ML-DFT (r2SCAN) gives Ti3V2Ge3(10-10) (space group P6_3/mcm) a surface formation energy of 2.03 J/m².
ML-r2SCAN+rVV10 gives amorphous Ca42S30Te19Se9 (remark: a learned potential made the glass) a formation energy per atom of -1.47 eV atom⁻¹.
ML-DFT (r2SCAN) predicts that HoFeP2Pt5 (space group R3m) has a plasma energy ħω_p of 2.55 eV.
ML-r2SCAN with HSE06's shift predicts that amorphous 48.3TiO2·23.4Al2O3·14.5Nb2O5·13.8PbO (remark: a learned potential made the glass; this method failed a lab check) has a predicted Tauc gap energy ET of 4.07 eV.
ML-r2SCAN and HSE06 predicts that ZnW6O12 (space group R-3) has a low-frequency dielectric constant of 13.5.
ML-DFT (r2SCAN) gives Zr5Mo4Ag (space group P4/mmm) a G-modulus of 34.1 GPa.
ML-r2SCAN+rVV10 predicts that amorphous 88.3SiO2·6.7Y2O3·5B2O3 (remark: a learned potential made the glass) has a Young's modulus of 63 GPa.
ML-r2SCAN+rVV10 gives the (021) surface of Cs2TeSeS (space group Cc) a surface formation energy of 0.28 J/m².
ML-r2SCAN+rVV10 predicts that a-Hf35Te42S23 (remark: a learned potential made the glass) has a formation energy per atom of -0.95 eV atom⁻¹.
ML-r2SCAN with hybrid band edges predicts that Al0.9Ba0.1O1.45/Ge (remark: a learned potential made the glass; this method failed a lab check) has a conduction-edge offset (Al0.9Ba0.1O1.45 relative to Ge) of 2.84 eV.
ML-r2SCAN+rVV10 predicts that Ni2LiSe3 (space group P21/m) has a G-modulus of 20.3 GPa.
ML-DFT (r2SCAN) predicts that Sc2AlN3(10-13) (space group P-3m1) has a surface formation energy of 1.75 J/m².